Estimated by a model fitted to DFT

film of orthorhombic In₄Se₃(100) on hexagonal PbI₂(0001) [4H polytype] by estimated r2SCAN+rVV10 => work of separation 0.22 J/m²
film of tetragonal V₅Si₃(100) on tetragonal InBi(001) by estimated r2SCAN+rVV10 => work of separation 2.34 J/m²
Zn(0001) on BeO(11−20) (wurtzite structure) by estimated r2SCAN+rVV10 (remark: this method failed a lab check: a work of adhesion's change between two substrates) => work of separation 0.35 J/m²
film of cubic YZn(110) on monoclinic CuAl(112̄) by estimated r2SCAN+rVV10 => work of separation 2.81 J/m²